Estimates, from a fitted model

Columns: ML-estimated formation enthalpy [eV/atom]; ML-estimated modulus of rigidity [gigapascals]
Ba4O10Te3 is -2.28, 22.7
Ce2S5Zr is -2.22, 39.3
Pd9O4 is -0.31, 38.7
I3W is -0.21, 9.6
CrVY2 is 0.05, 22.8
W2Rh (Fd-3m) is -0.01, 124
PtK2F4 is -2.32, 14.5
Co2IrGa is -0.23, 69